orthorhombic Y₃PSe₆ (space group Cmc2₁, #36) by ML-r2SCAN => electron effective mass along c 1.21 m_e
monoclinic BiSrNaS₃ (space group P2₁/m, #11) by ML-r²SCAN+rVV10 => electron effective mass along c 1.75 m_e
Sr7CaBe4P8 (space group Ibam) by ML-r²SCAN+rVV10 => electron effective mass along c 0.87 m_e
orthorhombic TaLi₃Te₂Se₂ (space group Cmm2, #35) by ML-r²SCAN+rVV10 => electron effective mass along c 1.40 m_e
tetragonal WPtO₄ (space group I4₁md, #109) by ML-r2SCAN => electron effective mass along c 1.66 m_e
trigonal RbSbWF₆ (space group P3̄1c, #163) by ML-r²SCAN+U => electron effective mass along c 1.51 m_e
trigonal PdSr₂Br₂ (space group P3̄m1, #164) by ML-r²SCAN+rVV10 => electron effective mass along c 2.9 m_e
ScBi3Te6 (space group R-3m) by ML-r²SCAN+rVV10 => electron effective mass along c 1.45 m_e
rhombohedral BiTlNa₂Br₆ (space group R3̄, #148) by ML-r²SCAN+rVV10 => electron effective mass along c 0.86 m_e
orthorhombic TaTiLaN₄ (space group Pbca, #61) by ML-r2SCAN => electron effective mass along c 0.94 m_e
rhombohedral NiK₃S₂ (space group R3̄c, #167) by ML-r²SCAN+rVV10 => electron effective mass along c 6.8 m_e
orthorhombic PuCrIn₂S₈ (space group Cmmm, #65) by ML-r2SCAN => electron effective mass along c 5.3 m_e
orthorhombic Li₂RbF₃ (space group Pmmn, #59) by ML-r2SCAN => electron effective mass along c 0.60 m_e
Sr2LaGaTe5 (space group I-42m) by ML-r²SCAN+rVV10 => electron effective mass along c 0.40 m_e
orthorhombic AlInBeSe₄ (space group Imma, #74) by ML-r2SCAN => electron effective mass along c 0.40 m_e
Cs2CdI2F2 (space group I4/mmm) by ML-r²SCAN+rVV10 => electron effective mass along c 0.42 m_e
Ca2CeInO6 (space group R-3) by ML-r2SCAN => electron effective mass along c 22.8 m_e
trigonal VBi₄Te₇ (space group P3̄m1, #164) by ML-r²SCAN+rVV10 => electron effective mass along c 1.83 m_e
orthorhombic Sr₂BAlTe₅ (space group Cmc2₁, #36) by ML-r2SCAN => electron effective mass along c 0.79 m_e
Cs3AlP2 (space group Ibam) by ML-r²SCAN+rVV10 => electron effective mass along c 0.30 m_e
orthorhombic ZnCaO₂ (space group Pna2₁, #33) by ML-r2SCAN => electron effective mass along c 0.36 m_e
tetragonal Ni₂In₂Cr₂Mg₂O₁₁ (space group P4₁22, #91) by ML-r²SCAN+U => electron effective mass along c 10.7 m_e
monoclinic BiAgSe₂O₈ (space group Cc, #9) by ML-r2SCAN => electron effective mass along c 0.77 m_e
orthorhombic sodium magnesium hydride (NaMgH₃) (space group Pbam, #55) by ML-r2SCAN => electron effective mass along c 0.47 m_e
Ba6Hf3Te4S8 (space group Pbam) by ML-r2SCAN => electron effective mass along c 0.49 m_e
tetragonal NiYb₂O₄ (space group P4₂/ncm, #138) by ML-r²SCAN+U => electron effective mass along c 29 m_e
orthorhombic Zr₂Zn₂Rb₂O₇ (space group Pnn2, #34) by ML-r2SCAN => electron effective mass along c 0.68 m_e
monoclinic Cu₂AgRb₃Cl₈ (space group C2/m, #12) by ML-r²SCAN+U+rVV10 => electron effective mass along c 6.3 m_e
tetragonal MoZrCs₂N₄ (space group I4̄, #82) by ML-r2SCAN => electron effective mass along c 0.98 m_e
orthorhombic iron tetraphosphide (FeP₄) (space group C222₁, #20) by ML-r2SCAN => electron effective mass along c 0.78 m_e
orthorhombic Hf₂Te₅Pd₃O₁₅ (space group Pnma, #62) by ML-r²SCAN+U => electron effective mass along c 2.23 m_e
trigonal Mg₅O₉Li₈ (space group P3̄m1, #164) by ML-r²SCAN+rVV10 => electron effective mass along c 0.57 m_e